Machine-learning estimates, not calculations

The 1NN complex of the Ta_Al substitutional defect with the Hf-on-Al substitution in α-Al2O3 was studied in estimated HSE06, where its complex binding energy for total charge -1 equals 2.18 eV.
Within ML-predicted HSE06, the first-neighbour pair formed by Hf at a site normally held by La and a single Cu interstitial in rhombohedral LaAlO3 is found to have a E_B (neutral) of 1.09 eV.